Machine-learning estimates.

Hf₂Ho₂CF₁₀ (space group C2/m, No. 12), point defect V(F) by ML-r2SCAN with HSE06 band edges (remark: further charges may be stable; 4f levels left out) -> (+1/0) donor level above the valence band 3.54 eV
Ca₈P₁₂SeSN₂₄ (space group I-43m, No. 217), point defect V(N) by ML-r2SCAN with HSE06 band edges (remark: further charges may be stable) -> (+1/0) donor level above the valence band 2.82 eV
MgLi₂SiTe₄ (space group I-42m, No. 121), point defect Te(Mg) by ML-r2SCAN+rVV10 with HSE06 band edges (remark: further charges may be stable) -> (+1/0) donor level above the valence band 0.56 eV
Cu₂Na₂Si₄O₁₁ (space group P-1, No. 2), point defect Oᵢ by ML-DFT-HSE06 (remark: further charges may be stable) -> (+1/0) donor level above the valence band 0.76 eV
Mn₄MgS₅ (space group R-3m, No. 166), point defect V(S) by ML-DD-RSH-CAM (remark: further charges may be stable) -> (+1/0) donor level above the valence band 1.82 eV
Sn₇Ti₃O₂₀ (space group Cmmm, No. 65), point defect Sb(Sn) by ML-r2SCAN with HSE06 band edges (remark: further charges may be stable) -> (+1/0) donor level above the valence band 3.09 eV
tricalcium tellurate (space group P2₁/c, No. 14), point defect Cl(O) by ML-r2SCAN with HSE06 band edges (remark: further charges may be stable) -> (+1/0) donor level above the valence band 3.98 eV
SmNaSe₂ (space group R-3m, No. 166), point defect P(Se) by ML-r2SCAN+rVV10 with HSE06 band edges (remark: further charges may be stable; 4f levels left out) -> (+1/0) donor level above the valence band 0.47 eV
BaCs₂I₄ (space group R-3, No. 148), point defect Cs(I) by ML-DFT-HSE06 (remark: further charges may be stable) -> (+1/0) donor level above the valence band 3.13 eV
Co₂Zn₄O₉ (space group P2₁, No. 4), point defect Co(Zn) by ML-DD-RSH-CAM (remark: further charges may be stable) -> (+1/0) donor level above the valence band 1.59 eV
K2LiVO4 (space group P21/c), interstitial V by ML-DFT-HSE06 (remark: further charges may be stable) -> (+1/0) donor level above the valence band 3.96 eV
Si₄CN₄ (space group Pna2₁, No. 33), point defect V(N) by ML-r2SCAN with HSE06 band edges (remark: further charges may be stable) -> (+1/0) donor level above the valence band 3.14 eV
scandium carbodiimide (space group R-3c, No. 167), point defect O(N) by ML-DFT-HSE06 (remark: further charges may be stable) -> (+1/0) donor level above the valence band 3.40 eV
Ge3SiO8 (space group P3221), Rh on Ge's site by ML-r2SCAN with HSE06 band edges (remark: further charges may be stable) -> (+1/0) donor level above the valence band 2.21 eV
Hg₄V₆Te₅Se₅ (space group I-43m, No. 217), point defect Va(Hg) by ML-DFT-HSE06 (remark: further charges may be stable) -> (+1/0) donor level above the valence band 0.24 eV
GaYN₂ (space group Pmma, No. 51), point defect Yᵢ by ML-r2SCAN with HSE06 band edges (remark: further charges may be stable) -> (+1/0) donor level above the valence band 1.80 eV
AlKSe₂ (space group I4/mcm, No. 140), point defect Se(K) by ML-DD-RSH-CAM (remark: further charges may be stable) -> (+1/0) donor level above the valence band 1.38 eV
Mg₃BaGeN₄ (space group P2₁/m, No. 11), substitutional vanadium impurity at the Mg site by ML-r2SCAN with HSE06 band edges (remark: further charges may be stable) -> (+1/0) donor level above the valence band 2.67 eV
PtGeS₃ (space group C2/m, No. 12), point defect At(S) by ML-r2SCAN+rVV10 with HSE06 band edges (remark: further charges may be stable) -> (+1/0) donor level above the valence band 1.65 eV
lithium aluminum disulfide (space group I-42d, No. 122), point defect S(Al) by ML-DFT-HSE06 (remark: further charges may be stable) -> (+1/0) donor level above the valence band 1.49 eV
niobia (space group Cm, No. 8), point defect Cr(Nb) by ML-DFT-HSE06 (remark: further charges may be stable) -> (+1/0) donor level above the valence band 1.10 eV
ZrO2 (space group Fm-3m), Zr vacancy by ML-r2SCAN with HSE06 band edges (remark: further charges may be stable) -> (+1/0) donor level above the valence band 1.09 eV
GST-124 (space group R3m, No. 160), point defect As(Ge) by ML-DFT-HSE06 (remark: further charges may be stable) -> (+1/0) donor level above the valence band 0.37 eV
Si5As2 (space group C2/m), O on As's site by ML-r2SCAN+rVV10 with HSE06 band edges (remark: further charges may be stable) -> (+1/0) donor level above the valence band 0.35 eV
RbFrS (space group P-62m, No. 189), point defect Frᵢ by ML-r2SCAN with HSE06 band edges (remark: further charges may be stable) -> (+1/0) donor level above the valence band 2.61 eV
copper vanadium selenide (space group P-43m, No. 215), point defect Br(Se) by ML-r2SCAN with HSE06 band edges (remark: further charges may be stable) -> (+1/0) donor level above the valence band 0.56 eV
AlRhZrMg (space group F-43m, No. 216), point defect Ge(Al) by ML-DFT-HSE06 (remark: further charges may be stable) -> (+1/0) donor level above the valence band 1.16 eV
mullite-type Bi₂Al₂Ga₂O₉, point defect Ge(Bi) by ML-r2SCAN with HSE06 band edges (remark: further charges may be stable) -> (+1/0) donor level above the valence band 1.65 eV
CuLiTa2O8 (space group C2/c), Ta on Li's site by ML-DD-RSH-CAM (remark: further charges may be stable) -> (+1/0) donor level above the valence band 2.61 eV
magnesium difluoride (space group Pbcn, No. 60), point defect S(F) by ML-DFT-HSE06 (remark: further charges may be stable) -> (+1/0) donor level above the valence band 3.66 eV
spinel zinc rhodate, point defect Rh(Zn) by ML-r2SCAN with HSE06 band edges (remark: further charges may be stable) -> (+1/0) donor level above the valence band 1.23 eV
ordered W₀.₅Mo₀.₅Se₂ (space group P-6m2, No. 187), point defect Moᵢ by ML-r2SCAN+rVV10 with HSE06 band edges (remark: further charges may be stable) -> (+1/0) donor level above the valence band 1.14 eV